Estimates, from a fitted model

For the model, Ag2Al8O13 gets an ML-estimated enthalpy of formation from the elements of -3.00 eV/atom.